However they are worded, all statements below give machine-learned estimates of the named method's results, not calculations or measurements. Some random noise has been added.

In this work, the solute segregation energy (energy with the dopant at its preferred interface site less that with it in the semiconductor) for a substitutional Al atom at the buried interface of Pt-covered SiGe(110) (remark: an idealized interface) at the ML-estimated r2SCAN level is -1.1 eV.
The segregation energy per dopant atom for an interface between IrSi and SiGe(001) containing F at an interstitial site (remark: an idealized interface), according to ML-estimated r2SCAN, is -0.79 eV.
Q: What is the ML-estimated r2SCAN segregation energy (best interface site versus semiconductor bulk, negative values favour pile-up) for Sc on SiGe(110) with a substitutional Te atom at the interface (remark: an idealized interface)? A: -3.3 eV.
Checked the ML-estimated r2SCAN interfacial segregation energy for an interstitial Ti atom at the interface that Ge(110) forms with Tl (remark: an idealized interface) and got -1.7 eV.
As for one B atom in an interstitial position at the junction of CaGe and Si(001) (remark: an idealized interface), the best-site segregation energy with ML-estimated r2SCAN comes out at -2.9 eV.
